Estimates, from a fitted model

For each compound: ML-estimated volume per atom [Å³]; ML-estimated Debye temperature [kelvins]; ML-estimated thermal conductivity [W/(m K)]; ML-estimated Hill shear modulus [gigapascals]; ML-estimated enthalpy of formation from the elements [eV/at.]
Sr<sub>0.7</sub>Cd<sub>0.3</sub>SiS<sub>3</sub>, 23.1 296 0.97 21.5 -1.35
monoclinic VMn<sub>7</sub>Si<sub>3</sub>BrO (space group P2<sub>1</sub>/c, monoclinic), 14.14 405 2.89 60 -0.64
Nd5Ge2C2, 23.7 265 1.70 39.9 -0.67
Rb<sub>4</sub>Sn(PbI<sub>4</sub>)<sub>3</sub>, 44.2 111 0.258 7.0 -1.01
tetragonal HoGa<sub>4</sub>Mo<sub>2</sub> (space group I4/mmm, tetragonal), 16.79 373 18.6 78 -0.40
rhombohedral Ba<sub>9</sub>LiMnP<sub>7</sub>O<sub>28</sub> (space group R3c, rhombohedral), 14.73 366 1.90 36.1 -3.11
Tl<sub>3</sub>Co<sub>4</sub>NiSn<sub>4</sub>, 18.06 259 12.4 49.1 -0.01
tetragonal SnGe<sub>2</sub> (space group P4/nmm, tetragonal), 25.9 282 9.1 34.7 0.02
MnSnH<sub>24</sub>C<sub>6</sub>Se<sub>12</sub>O<sub>6</sub>, 13.93 204 1.35 6.9 -0.40
Ca2MnO6Rh, 10.85 523 2.87 74 -2.25
SbH5PbC4Se2, 16.01 182 1.73 7.8 0.09
Zn<sub>3.9</sub>Mg<sub>9.1</sub>Si<sub>10</sub>H<sub>12</sub>O<sub>34</sub>F<sub>10</sub>, 9.69 616 3.01 57 -2.70
Ce<sub>2</sub>Ni<sub>17</sub>, 12.70 370 25.9 67 -0.21
Dy<sub>7</sub>Ge<sub>10</sub>Se<sub>8</sub>, 22.0 279 9.9 43.4 -1.21
LiFeH<sub>8</sub>N<sub>4</sub>, 8.39 461 2.31 18.9 -0.33
Ge2H6O, 12.83 238 3.86 6.8 -0.22